# Output of a DFT surrogate for real and hypothetical materials

[ML-r2SCAN+rVV10] B1 LiF(100)/body-centered cubic Ta(111) interface (remark: this method failed a lab check): interfacial work of separation = 0.81 J m-2
[ML-r2SCAN+rVV10] C2/m NbSb2(001) on P63/mmc Re(0001) (remark: this method failed a lab check): interfacial work of separation = 3.73 J m-2
[ML-r2SCAN+rVV10] hexagonal LaGa2(0001)/palmierite-type Ba3V2O8(0001) interface, lattice match 2 (remark: this method failed a lab check): interfacial work of separation = 1.01 J m-2
[ML-r2SCAN+rVV10] body-centered cubic Li(100)/tetragonal FeF2(110) interface (remark: this method failed a lab check): interfacial work of separation = 1.59 J m-2
[ML-r2SCAN+rVV10] body-centered cubic Li(100)/A15 Nb3Au(100) interface, lattice match 2 (remark: this method failed a lab check): interfacial work of separation = 2.16 J m-2
[ML-r2SCAN+rVV10] Fd-3m Ca2Ta2O7(110) on Aea2 Si2CN4(100) (remark: this method failed a lab check): interfacial work of separation = 1.22 J m-2
[ML-r2SCAN+rVV10] face-centered cubic Rh(110)/orthorhombic Ag2O3(010) interface (remark: this method failed a lab check): interfacial work of separation = 4.91 J m-2
[ML-r2SCAN+rVV10] 1T-PtTe2(0001)/monoclinic BiSe2(100) interface (remark: this method failed a lab check): interfacial work of separation = 0.43 J m-2
[ML-r2SCAN+rVV10] cubic K2Pt(110)/cubic BaZrO3(110) interface (remark: this method failed a lab check): interfacial work of separation = 0.96 J m-2
[ML-r2SCAN+rVV10] Fm-3m ScS(100) on P63/mmc PtSn(10-10) (remark: this method failed a lab check): interfacial work of separation = 1.17 J m-2
[ML-r2SCAN+rVV10] F-43m ScPdSb(100) on R-3m NaTmS2(0001) (remark: this method failed a lab check): interfacial work of separation = 0.62 J m-2
[ML-r2SCAN+rVV10] tetragonal Ga2AsP(100) [zincblende (110)]/rhombohedral MoS2(0001) interface (remark: this method failed a lab check): interfacial work of separation = 0.27 J m-2
[ML-r2SCAN+rVV10] Im-3m Li(111) on C2/c Nb2O5(100) (remark: this method failed a lab check): interfacial work of separation = 2.49 J m-2
[ML-r2SCAN+rVV10] P-62m Pd2Si(10-10) on P3221 SiO2(10-10), fit 3 (remark: this method failed a lab check): interfacial work of separation = 2.39 J m-2
[ML-r2SCAN+rVV10] full-Heusler Co2FeSi(100)/t-ZrO2(001) interface (remark: this method failed a lab check): interfacial work of separation = 2.09 J m-2
[ML-r2SCAN+rVV10] α-Ti3AlC2(0001)/monoclinic MgGeO3(110) interface (remark: this method failed a lab check): interfacial work of separation = 3.12 J m-2
[ML-r2SCAN+rVV10] Pm-3n Mo3Si(111) on Fd-3m LaNi2(110) (remark: this method failed a lab check): interfacial work of separation = 4.10 J m-2
[ML-r2SCAN+rVV10] Pm-3m Ni3Si(100) on I4/mmm KAgO(110), fit 2 (remark: this method failed a lab check): interfacial work of separation = 1.46 J m-2
[ML-r2SCAN+rVV10] I4/mmm BaO2(001) on Fm-3m LaP(100), fit 2 (remark: this method failed a lab check): interfacial work of separation = 0.91 J m-2
[ML-r2SCAN+rVV10] CrB-type NiB(010)/chalcopyrite AgAlTe2(110) interface (remark: this method failed a lab check): interfacial work of separation = 1.03 J m-2
[ML-r2SCAN+rVV10] I4/mmm MoSi2(001) on P63/mmc TlInS2(0001) (remark: this method failed a lab check): interfacial work of separation = 0.41 J m-2
[ML-r2SCAN+rVV10] CsCl-type HoMg(100)/rhombohedral Bi2Te2Se(0001) interface (remark: this method failed a lab check): interfacial work of separation = 2.44 J m-2
[ML-r2SCAN+rVV10] tetragonal BPO4(100)/orthorhombic ZrSi(010) interface (remark: this method failed a lab check): interfacial work of separation = 0.66 J m-2
[ML-r2SCAN+rVV10] cubic BeSe(110)/cubic Si(110) interface, lattice match 2 (remark: this method failed a lab check): interfacial work of separation = 1.46 J m-2